ML estimates for real and hypothetical materials (not first-principles results):

Task: estimate the ML-r2SCAN+rVV10 result for Fd$\bar{3}$m TiW(110) [bcc (110)]/I4/mmm Cs$_{2}$HgO$_{2}$(110).
Answer: interfacial dipole shift 2.61 eV